A fitted model's guesses for materials that may not exist (not calculations)

orthorhombic GaHfPtZn (001) (Pmmm) by ML-r²SCAN => work function Φ 4.28 eV
Li29O28 (P4/mmm) by ML-r²SCAN => predicted bandgap energy 0.30 eV
amorphous Zr45Si34Nb21 oxide by ML-r2SCAN+rVV10 (remark: a learned potential made the glass) => volumetric mass density 4.14 g/cm³
Ge0.9375Si0.0625–Ge0.3125Si0.6875 heterointerface on Si0.375Ge0.625(001) by ML-HSE06 with spin–orbit coupling (remark: this method failed a lab check) => conduction-band offset (Si0.6875Ge0.3125 minus Si0.0625Ge0.9375) -0.46 eV